According to ML-r2SCAN+rVV10, Bi2CuK5 (P6_3/mmc) has an estimated volume deformation potential of the minimum direct band gap of -2.58 eV. At the ML-r2SCAN level, Ba7Ca7Ge14MgO43 (P2_1/c) shows an estimated volume deformation potential of the minimum direct band gap of -3.28 eV.